Surrogate-model predictions

4H-silicon carbide, oxygen–titanium defect pair (OSi–TiSi) / surrogate HSE / binding energy of the complex (positive = bound) for neutral defects 0.69 eV
α-alumina [No. 167], carbon–cadmium defect pair (CAl–CdAl) / ML-predicted HSE / binding energy of the complex (positive = bound) for C(Al)[+1] + Cd(Al)[-1] ⇌ (C(Al)-Cd(Al))[0] 0.96 eV
2H-tungsten diselenide, calcium–rhenium defect pair (CaW–ReW) / ML-estimated HSE / binding energy of the complex (positive = bound) for Ca(W)[-2] + Re(W)[0] ⇌ (Ca(W)-Re(W))[-2] 1.04 eV
cubic diamond (carbon), carbon–lithium defect pair (C(i)–Li(i)) / ML-predicted HSE / binding energy of the complex (positive = bound) for C(i)[-1] + Li(i)[0] ⇌ (C(i)-Li(i))[-1] 5.38 eV
gallium arsenide (GaAs), boron–molybdenum defect pair (BGa–MoGa) / estimated HSE / binding energy of the complex (positive = bound) for B(Ga)[0] + Mo(Ga)[-1] ⇌ (B(Ga)-Mo(Ga))[-1] 0.05 eV
alpha-calcium fluoride, beryllium–chromium defect pair (Be(i)–Cr(i)) / ML-predicted HSE / binding energy of the complex (positive = bound) for Be(i)[+2] + Cr(i)[0] ⇌ (Be(i)-Cr(i))[+2] 0.87 eV
zinc-blende SiGe, bismuth–carbon defect pair (Bi(Ge)–C(i)), an ordered alloy / ML-HSE / binding energy of the complex (positive = bound) for Bi(Ge)[+1] + C(i)[-2] ⇌ (Bi(Ge)-C(i))[-1] 1.03 eV
α-quartz silica, beryllium–chromium defect pair (Be(i)–Cr(i)) / ML-HSE / binding energy of the complex (positive = bound) for Be(i)[+2] + Cr(i)[+1] ⇌ (Be(i)-Cr(i))[+3] -1.5 eV